Estimated by a model fitted to DFT

Within ML-predicted r2SCAN+rVV10, hexagonal ZnO(10-10) with an orthorhombic Sr2Sn(100) overlayer is found to have an interface separation energy of 1.61 J/m2.

Within ML-predicted r2SCAN+rVV10, Cmmm Ta5B6(010) on I41/amd Sn(110) is found to have an interface separation energy of 2.71 J/m2.

C15 YRh2(110) with a body-centered tetragonal In(001) overlayer was studied in ML-predicted r2SCAN+rVV10, where its interface separation energy equals 2.94 J/m2.

tetragonal Tb2O2Te(103) with a L21 Co2MnGe(110) overlayer was studied in ML-predicted r2SCAN+rVV10 (remark: this method failed a lab check: work of separation), where its interface separation energy equals 1.6 J/m2.

Pd(111) on HfC(001) was studied in ML-predicted r2SCAN+rVV10 (remark: this method has passed no lab check, and failed one on pairs that react), where its work of interfacial separation per unit area equals 3.19 J/m2.

Within ML-predicted r2SCAN+rVV10, antifluorite Na2Te(111) with a face-centered cubic Ni(110) overlayer (remark: this method failed a lab check: work of separation) is found to have an interface separation energy of 1 J/m2.

Within ML-predicted r2SCAN+rVV10, cubic ScNiBi(110) with a tetragonal MgH2(100) overlayer is found to have an interface separation energy of 1.39 J/m2.

Within ML-predicted r2SCAN+rVV10, antiperovskite Ti3AlC(100) with a cubic Ir3Ge7(110) overlayer is found to have an interface separation energy of 2.98 J/m2.

I4/mmm Li2CN2(100) on Fm-3m PbSe(111) was studied in ML-predicted r2SCAN+rVV10, where its interface separation energy equals 0.24 J/m2.

Within ML-predicted r2SCAN+rVV10, monoclinic InTaO4(110) with a tetragonal Hf3Ge2(110) overlayer (remark: this method failed a lab check: work of separation) is found to have an interface separation energy of 3.14 J/m2.

Within ML-predicted r2SCAN+rVV10, I41/amd YSi2(001) on P21/c SrNb2O6(011) (remark: this method failed a lab check: work of separation) is found to have an interface separation energy of 0.8 J/m2.

Within ML-predicted r2SCAN+rVV10, cubic SnTe(110) with a cubic SrHg(110) overlayer (remark: this method failed a lab check: work of separation) is found to have an interface separation energy of 1.03 J/m2.